Calculated results with some random noise added

[approximate HSE06] baddeleyite-type HfO2, Si_Hf-W_Hf pair: binding energy (positive if they attract) (between neutral defects) = -0.25 eV